ML estimates for materials that may not exist (not calculations).

ML-r2SCAN meta-GGA run on Al3RhSm2 (space group P6/mmm, #191) finished: bulk modulus B0 = 90 GPa